Surrogate-model predictions

Fm$\bar{3}$m Rh$_2$P (111) on top of P4$_2$/mnm MgSb$_2$O$_6$ (001); ML-estimated r2SCAN+rVV10 (remark: this method failed a lab check: work of separation); work of separation: 2.1 J/m^2